Estimated by a model fitted to DFT

We ran estimated r2SCAN on interstitial Zn in the +1 charge state in C (diamond-cubic) and found that its activation energy for migration is 0.76 eV.
When Fe migration by the interstitial mechanism in TiO2 in I41/amd (anatase, charge +4) is calculated with ML-HSE06, the migration enthalpy is 1.05 eV.
We ran estimated r2SCAN on W interstitial with charge +4 in hafnon, HfSiO4 and found that its migration barrier is 1.33 eV.
When Mg-site As with an adjacent Mg vacancy, q = -1 in MgO (rock-salt) is calculated with ML-HSE06, the long-range migration barrier is 2.55 eV.
When vacancy-assisted Ta on Al sites (with V_Al) in the -1 charge state in Al2O3 (corundum) is calculated with ML-HSE06, the long-range migration barrier is 2.75 eV.
When mobile interstitial I with charge +3 in rutile GeO2 is calculated with estimated r2SCAN, the migration energy is 1.7 eV.
We ran ML-predicted HSE06 on vacancy-assisted B on Zn sites (with V_Zn) in the -1 charge state in ZnTe (zinc-blende) and found that its activation energy for migration is 1.9 eV.
We ran ML-HSE06 on Cd on Ga moving with a neighbouring V_Ga in charge state -4 in GaSb (zinc-blende) and found that its rate-limiting migration barrier is 2.21 eV.
We ran ML-r2SCAN on the Ca interstitial [+2] in SiC (3C) and found that its long-range migration barrier is 2.25 eV.
We ran estimated r2SCAN on interstitial W [0] in HfO2 in P21/c (monoclinic) and found that its migration energy is 2.83 eV.
When interstitially diffusing N carrying total charge +1 in AlAs in F-43m (zinc-blende) is calculated with ML-predicted r2SCAN, the activation energy for migration is 1.63 eV.